Formula	Symmetry	System	Method	Remark	Result
SrSi on AlGaSb2(110)	-	-	ML-DFT (r2SCAN)	-	interface energy -0.3 J/m²
film of ruthenium aluminide (110) on wolframite-type magnesium tungstate (−111)	-	-	ML-r2SCAN+rVV10	this method failed a lab check	work of separation 1.1 J/m²
triclinic TlCeLaKTe4	#2	(210) surface	ML-DFT (r2SCAN)	-	ionization energy 4.2 eV
trigonal Hg2Be2MgTe6Se2	#156	-	ML-r2SCAN+rVV10	-	energy of formation -0.4 eV/atom
orthorhombic Ag3PSe4	#31	Ag vacancy migration, ion charge: 1, path: the easiest	ML-HSE06 on a learned potential's paths	-	migration barrier 0.3 eV
orthorhombic Ba3Zn3Ge2 (barium zinc germanide)	#63	-	ML-DFT (r2SCAN)	-	plasma frequency 1.8 eV
trigonal Sr2CaSiNi6B2	#164	-	ML-DFT (r2SCAN)	-	shear modulus 41 GPa
aluminum nitride (000-1) with an YPt2 overlayer	-	-	ML-r2SCAN with HSE06 band edges	this method failed a lab check	electron barrier 1.9 eV
orthorhombic GaBa3S4Cl	#62	(101) surface	ML-r2SCAN+rVV10	-	ionization energy 4.7 eV
orthorhombic Nb14VPt intermetallic	#65	-	ML-DFT (r2SCAN)	-	shear modulus 46 GPa
cubic CrAl intermetallic	#221	-	ML-DFT (r2SCAN)	-	energy of formation -0.1 eV/atom
rhombohedral Zn6Ta3Au4C6 (zinc tantalum gold carbide)	#160	-	ML-DFT (r2SCAN)	-	bulk modulus 161 GPa
Cd2SeTe(001) with a niobium monoxide overlayer	-	-	ML-DFT (r2SCAN)	-	interface energy -0.6 J/m²
non-crystalline As–Se–S (33 at.% As, 61 at.% Se and 6 at.% S)	-	-	an ML model of a learned potential	-	density 4.1 g/cm³
TlY7N7	P4/mmm	(001) surface	ML-DFT (r2SCAN)	-	surface energy 0.4 J/m2
P63/mmc MgMoN2(0001) on Ia-3 Dy2O3(110)	-	-	ML-r2SCAN+rVV10 with HSE06 band edges	4f levels left out	valence offset (film less substrate) 4.5 eV
triclinic RbV3Te3 (rubidium vanadium telluride)	#2	(001) surface	ML-r2SCAN+rVV10	-	surface energy 0.3 J/m2
trigonal Ni3FeTi4Y4S20	#156	-	ML-r2SCAN+rVV10	-	energy of formation -1.4 eV/atom
Cs4SnSiSe6	Cm	(010) surface	ML-r2SCAN+rVV10	-	ionization energy 4.1 eV
LiAgSiSe3	Cc	N on Se's site	an ML model of the study of a defect (r2SCAN+rVV10, against HSE06's band edges, with one trapped carrier's self-interaction removed)	further charges may be stable	defect's formation energy in mid-gap, under the growth that favours it 1.7 eV
non-crystalline Si-Ta-O-N (cation ratio Si:Ta = 91:9, N/(N+O) = 0.35)	-	-	an ML model of a learned potential	-	density 3.1 g/cm³
triclinic Ca5In intermetallic	#2	-	ML-DFT (r2SCAN)	-	phonon-limited resistivity at 300 K 36 μΩ cm
monoclinic Fe5Ir2Pd3 intermetallic	#12	-	ML-DFT (r2SCAN)	-	energy of formation -0.1 eV/atom
cubic RbK2BiSe3 (rubidium potassium bismuth selenide)	#198	-	ML-r2SCAN+rVV10	-	mean lattice thermal conductivity with one isotope of each element at 300 K by the Boltzmann equation in r2SCAN 0.4 W/(m K)